Machine-learning estimates, not calculations

crystal, space group, case, theory, result
α-quartz O2Si, -, Be_i-Re_Si, ML-estimated HSE06 hybrid DFT, association energy (positive = bound) for neutral pair from neutral constituents 1.23 eV
β-Ga2O3, "C2/m, no. 12", H_i-Ta_Ga, ML-estimated HSE06 hybrid DFT, association energy (positive = bound) for (Ta_Ga-H_i)[3+] from Ta_Ga[2+] + H_i[1+] -0.69 eV
hafnon (HfO4Si), -, H_i-Zr_Si, surrogate HSE06 hybrid DFT, association energy (positive = bound) for Fermi level in the middle of the gap 0.23 eV
diamond cubic Si, Fd-3m, interstitial Fe next to interstitial Mn, ML-estimated HSE06 hybrid DFT, association energy (positive = bound) for (Fe_i-Mn_i)[1+] from Fe_i[0] + Mn_i[1+] 0.63 eV